Estimated by a model fitted to DFT

crystal  system  theory  binding energy Eb (neutral pair from neutral constituents, positive = bound) [eV]
baddeleyite-type HfO2  nitrogen–iodine defect pair (N_i–I_O)  ML-HSE  3.28